Machine-learning estimates, not calculations

When cubic CdSe(110) on K$_{2}$Se(110) is calculated with ML-estimated r²SCAN+rVV10, the ideal work of separation (W$_{sep}$) is 0.57 J m⁻². We ran ML-estimated r²SCAN+rVV10 on MoP(10$\bar{1}$1) on TaIr$_{3}$(100) and found that its ideal work of separation (W$_{sep}$) is 4.81 J m⁻².